# Neural-network predictions for known or invented materials

## ZnB3As3Se [P1]
ML-r2SCAN+rVV10 results
direction-averaged coefficient of linear thermal expansion (CLTE) at 300 K: 6 ×10⁻⁶ K⁻¹

## silver dysprosium cadmium telluride AgDyCdTe3 [Cmcm]
ML-r2SCAN+rVV10, quasi-harmonic to first order results
mean linear thermal expansion coefficient at 300 K from r2SCAN: 15 ×10⁻⁶ K⁻¹

## Te4As [P-42_1c]
ML-DFT (r2SCAN) results
direction-averaged coefficient of linear thermal expansion (CLTE) at 300 K: 22 ×10⁻⁶ K⁻¹

## BaCa2Ga4Si3O15 [C2/m]
ML-r2SCAN, quasi-harmonic to first order results
mean linear thermal expansion coefficient at 300 K from r2SCAN: 6 ×10⁻⁶ K⁻¹

## Sc3TiCu4 intermetallic [Im-3m]
ML-r2SCAN, quasi-harmonic to first order results
mean linear thermal expansion coefficient at 300 K from r2SCAN: 13 ×10⁻⁶ K⁻¹

## WPd2 intermetallic [I4/mmm]
ML-DFT (r2SCAN) results
direction-averaged coefficient of linear thermal expansion (CLTE) at 300 K: 9 ×10⁻⁶ K⁻¹

## thorium cobalt antimonide Th5CoSb3 [P6_3/mcm]
ML-DFT (r2SCAN) results
direction-averaged coefficient of linear thermal expansion (CLTE) at 300 K: 10 ×10⁻⁶ K⁻¹

## rhodium silicide Rh3Si7 [Im-3m]
ML-r2SCAN, quasi-harmonic to first order results
mean linear thermal expansion coefficient at 300 K from r2SCAN: 8 ×10⁻⁶ K⁻¹

## lanthanum tantalum cobalt carbide LaTa4Co2C8 [Fd-3m]
ML-r2SCAN, quasi-harmonic to first order results
mean linear thermal expansion coefficient at 300 K from r2SCAN: 6 ×10⁻⁶ K⁻¹

## ordered K3Zn6Sn1.5Ge1.5P8 [Cm]
ML-r2SCAN, quasi-harmonic to first order results
mean linear thermal expansion coefficient at 300 K from r2SCAN: 14 ×10⁻⁶ K⁻¹

## La2CuGa3 intermetallic [P-6m2]
ML-DFT (r2SCAN) results
direction-averaged coefficient of linear thermal expansion (CLTE) at 300 K: 13 ×10⁻⁶ K⁻¹

## Li3N [P6/mmm]
ML-DFT (r2SCAN) results
direction-averaged coefficient of linear thermal expansion (CLTE) at 300 K: 22 ×10⁻⁶ K⁻¹

## Mo2Se3O [P3m1]
ML-r2SCAN+rVV10 results
direction-averaged coefficient of linear thermal expansion (CLTE) at 300 K: 8 ×10⁻⁶ K⁻¹

## TaCu9Ge3N [Amm2]
ML-r2SCAN, quasi-harmonic to first order results
mean linear thermal expansion coefficient at 300 K from r2SCAN: 15 ×10⁻⁶ K⁻¹

## lithium vanadium molybdenum oxide LiVMoO6 [P2_1/m]
ML-r2SCAN, quasi-harmonic to first order results
mean linear thermal expansion coefficient at 300 K from r2SCAN: 19 ×10⁻⁶ K⁻¹

## gadolinium ferrite [Pnma]
ML-DFT (r2SCAN) results
direction-averaged coefficient of linear thermal expansion (CLTE) at 300 K: 8 ×10⁻⁶ K⁻¹

## MgZr8Cu2W intermetallic [P6_3/mmc]
ML-r2SCAN, quasi-harmonic to first order results
mean linear thermal expansion coefficient at 300 K from r2SCAN: 8 ×10⁻⁶ K⁻¹

## Li4AgGa2 intermetallic [Pbam]
ML-r2SCAN, quasi-harmonic to first order results
mean linear thermal expansion coefficient at 300 K from r2SCAN: 28 ×10⁻⁶ K⁻¹

## CdB2O4 [Pc]
ML-r2SCAN, quasi-harmonic to first order results
mean linear thermal expansion coefficient at 300 K from r2SCAN: 6 ×10⁻⁶ K⁻¹

## Rh2Zn intermetallic [C2/m]
ML-r2SCAN, quasi-harmonic to first order results
mean linear thermal expansion coefficient at 300 K from r2SCAN: 10 ×10⁻⁶ K⁻¹

## cesium iron fluoride CsFeF3 [Cmmm]
ML-r2SCAN+U results
direction-averaged coefficient of linear thermal expansion (CLTE) at 300 K: 23 ×10⁻⁶ K⁻¹

## CsHf11Bi3 intermetallic [C2/m]
ML-r2SCAN+rVV10, quasi-harmonic to first order results
mean linear thermal expansion coefficient at 300 K from r2SCAN: 11 ×10⁻⁶ K⁻¹

## In4TeSO12 [P-1]
ML-r2SCAN, quasi-harmonic to first order results
mean linear thermal expansion coefficient at 300 K from r2SCAN: 6 ×10⁻⁶ K⁻¹

## Cs5LiFeNiF13 [I222]
ML-r2SCAN, quasi-harmonic to first order results
mean linear thermal expansion coefficient at 300 K from r2SCAN: 31 ×10⁻⁶ K⁻¹